Estimates, from a fitted model

Columns: ML-estimated thermal conductivity [W/(m K)]; ML-estimated Debye temperature [K]; ML-estimated shear modulus [GPa]; ML-estimated Young's modulus [GPa]; ML-estimated formation enthalpy [eV per atom]
Yb1.8Sc0.2Si2O7: 4.2 500 67 189 -3.49
Ba0.6Ca0.4H4SO6: 1.0 329 14.1 35.4 -1.75
LiMg0.93Zn0.07PO4: 3.1 681 60 142 -2.87
Sb13S17Cl3: 1.0 205 15.6 37.2 -0.36
Pr(NiAs)2: 15 310 52 140 -0.87
MgSiAs1.08P0.92: 11 360 32.0 84 -0.47
In3Si2O2: 4.1 280 32.7 82 -0.95
EuPSe2.85S0.15: 1.1 188 16.4 42.0 -1.16
trigonal YbMg2Ge2 (P-3m1, #164): 3.1 296 34.7 84 -0.55
Sr2Pb2Bi2O: 5.3 142 19.1 48.9 -1.06
CuInS0.11Se1.89: 3.3 226 22.2 59 -0.53
YVSbPt4: 3.5 226 57 154 -0.74
Hg0.98Mg0.02Te: 1.4 137 14.1 36.2 -0.18
SnS3: 2.8 239 18.8 45.9 -0.49
Cd0.8Sr0.2F2: 1.5 320 30.3 80 -2.79
BeAl1.982Mn0.018O4: 31 1040 161 397 -3.43
Ga3IBr10: 0.67 116 5.3 13.8 -0.89
BaZnGeO4: 2.5 343 34.2 90 -2.42
NaTe5Ag9: 0.22 139 12.1 32.6 -0.20
monoclinic Ta2HgS6 (C2/m, #12): 2.9 189 20.6 51 -0.85
SiSe: 7.0 244 17.3 42.6 -0.43
Ce0.9Pr0.1O2: 7.8 444 79 211 -3.76
Mn0.8Li0.2As0.968 (P63/mmc): 4.9 293 32.7 80 -0.37
AgPdF3: 2.0 216 16.5 43.6 -1.39